ML-r2SCAN+rVV10 gives the (010) surface of Li2Nb4O11 (C2/m) (from the bulk band edges) an ionization potential (IP) of 7.3 eV.
ML-HSE06 gives a (01-12) slab of SrCa₂Nb₂O₈ (R-3) (from the bulk band edges) an ionization potential (IP) of 7.1 eV.
ML-HSE06 predicts that the (10-12) surface of MoN2 (P63/mmc) (from the bulk band edges) has an ionization potential (IP) of 5.0 eV.
ML-r2SCAN gives a (010) slab of ScTaO₄ (P2/c) (from the bulk band edges) an ionization potential (IP) of 7.4 eV.
ML-HSE06 gives a (10-2) slab of Ho₂CuO₆ (P2₁/c) (from the bulk band edges) (remark: 4f levels left out) an ionization potential (IP) of 7.3 eV.
ML-r2SCAN predicts that a (001) slab of Ca₄SiAs₄ (P2₁/c) (from the bulk band edges) has an ionization potential (IP) of 3.4 eV.
ML-r2SCAN+U predicts that a (001) slab of Li₂CrO₂ (Immm) (from the bulk band edges) has an ionization potential (IP) of 2.8 eV.
ML-r2SCAN+rVV10 gives a (100) slab of KAgO (P4/nmm) (from the bulk band edges) an ionization potential (IP) of 3.4 eV.
ML-r2SCAN+rVV10 predicts that a (100) slab of Hf₂MoO₅ (P-1) (from the bulk band edges) has an ionization potential (IP) of 4.0 eV.
ML-HSE06 predicts that the (01-13) surface of Cu2CoAlO4 (P-3m1) (from the bulk band edges) has an ionization potential (IP) of 5.7 eV.
ML-HSE06 predicts that a (001) slab of InOF (P4/nmm) (from the bulk band edges) has an ionization potential (IP) of 9.3 eV.
ML-r2SCAN gives the (021) surface of Sn2RhF8 (C2/m) (from the bulk band edges) an ionization potential (IP) of 6.9 eV.